Surrogate-model predictions

Formula, Theory, Remark, Work of separation W_sep [J/m^2]
face-centered cubic Pt (110)/β-Co (100) junction, surrogate r2SCAN+rVV10, -, 4.43
P-6m2 TaN(11-20) on P21/c MoO2(100), surrogate r2SCAN+rVV10, -, 3.45
Pm-3m PrMg(100) on F-43m BeSe(110), surrogate r2SCAN+rVV10, this method failed a lab check: work of separation, 1.08
trigonal Pd₃P₂S₈ (0001)/trigonal La₂O₃ (0001) junction, surrogate r2SCAN+rVV10, -, 0.37